Surrogate-model predictions

Q: What does ML-estimated HSE06 give for Ba on Zr's site next to Ca on Zr's site in monoclinic ZrO2 (P21/c) (remark: shallow levels aren't counted)?
A: The (0/+) charge transition level above the VBM is 0.68 eV.

Q: What does ML-predicted HSE06 give for vanadium at an interstitial site adjacent to an Ag dopant on a Ti site in anatase TiO2 (I41/amd, No. 141) (remark: shallow levels aren't counted)?
A: The (3+/4+) charge transition level above the VBM is 0.5 eV.

Task: estimate the estimated HSE06 result for Au on Ge's site next to Be on Si's site in zinc-blende SiGe (F-43m) (an ordered alloy) (remark: shallow levels aren't counted).
Answer: (3-/2-) charge transition level above the VBM 1.07 eV

Q: What does ML-HSE06 give for a vacant Se site adjacent to a Li dopant on a W site in 2H-WSe2 (remark: shallow levels aren't counted)?
A: The (-/0) charge transition level above the VBM is 0.43 eV.